Estimates, from a fitted model

compound | ML-estimated band gap [eV]
Sr$_{0.95}$Ba$_{0.05}$NaAs: 1.36
AgZnAsS$_4$: 2.11
CuLaBaS$_3$: 2.38
GaBiSiPbSe$_6$: 1.47
Re$_2$ScLiO$_6$ (Pnma): 0.89
Al$_2$Be$_3$Ge$_6$S$_{18}$: 3.37
Zn$_{0.5}$Fe$_{0.5}$Te: 1.05
Ge$_5$K$_5$Se$_{12}$ (P$\bar{4}$): 2.18
InAs$_{0.62}$P$_{0.38}$: 0.73
AgIn0.7Te2Ga0.3: 1.06
Rb$_4$GeTe$_4$Se$_{12}$: 1.53
Cu$_6$PS$_5$I: 2.15
Cs$_2$NaIr$_{0.2}$Rh$_{0.8}$I$_6$ (P2$_1$/c): 1.15
NaMgP: 1.88
ITe$_{0.4}$Se$_{1.52}$: 1.53
NbHoS$_4$: 1.69
Pd$_3$MoNi$_4$O$_{13}$: 1.33
Ho2Sn0.1Hf0.9S5: 1.50
BaLaAgS2.79Se0.21: 2.54
Pd$_{0.3}$Ga$_{1.7}$O$_3$: 2.94
Na$_{0.67}$Cu$_{0.33}$In$_5$S$_8$: 1.89